Predictions of a model fitted to DFT for known or invented materials (not first-principles results).

| Compound | Space group | Functional | Spin-splitting coefficient α_CB [eV Å] |
|---|---|---|---|
| LiSb3O4Cl2 | Amm2 | ML-r2SCAN with spin–orbit coupling | 0.5963 |
| Tl2Ni(CN)4 | P21/c | ML-r2SCAN with spin–orbit coupling | 0.0000 |
| RaLaAuSe2S | Cmcm | ML-r2SCAN with spin–orbit coupling | 0.0000 |
| Ag3AlSe3 | P21/c | ML-r2SCAN with spin–orbit coupling | 0.0000 |
| Eu3Cu2Br8 | R-3m | ML-r2SCAN with spin–orbit coupling | 0.0000 |
| CaSiAs2S6 | P1 | ML-r2SCAN with spin–orbit coupling | 0.1259 |
| TaBr2Cl2 | C2 | ML-r2SCAN with spin–orbit coupling | 0.1170 |
| Al2OsF6 | P63mc | ML-r2SCAN with spin–orbit coupling | 0.0809 |
| Tl3BiCl6 | P42/m | ML-r2SCAN with spin–orbit coupling | 0.0000 |
| CaCl2·2H2O | Pbcn | ML-r2SCAN with spin–orbit coupling | 0.0000 |
| Si8H11ClN4S | P-1 | ML-r2SCAN with spin–orbit coupling | 0.0000 |
| RaCa2Sb2 | P-3m1 | ML-r2SCAN with spin–orbit coupling | 0.0000 |
| FrK(IO4)2 | R-3m | ML-r2SCAN with spin–orbit coupling | 0.0000 |
| ordered BaTe0.5Se0.5 | Pmmn | ML-r2SCAN with spin–orbit coupling | 0.0000 |
| Pr2Si2S7 | P21/c | ML-r2SCAN with spin–orbit coupling | 0.0000 |
| Mo5O12 | R-3c | ML-r2SCAN with spin–orbit coupling | 0.0000 |
| C12H12Br2CdF2O2 | P-1 | ML-r2SCAN with spin–orbit coupling | 0.0000 |
| ordered Mg0.25Zn0.75Au2S2 | C2/m | ML-r2SCAN with spin–orbit coupling | 0.0000 |
| MgGaO(BO3) | Pnma | ML-r2SCAN with spin–orbit coupling | 0.0000 |
| Cs2ZrO2 | Ibam | ML-r2SCAN with spin–orbit coupling | 0.0000 |
| ordered Cs0.5Na0.5Cl3 | P2/m | ML-r2SCAN with spin–orbit coupling | 0.0000 |
| Sr3SiAs4 | Pnma | ML-r2SCAN with spin–orbit coupling | 0.0000 |
| Sb3AsS6 | Cmc21 | ML-r2SCAN with spin–orbit coupling | 0.2758 |
| C9H11N3O2 | P-1 | ML-r2SCAN with spin–orbit coupling | 0.0000 |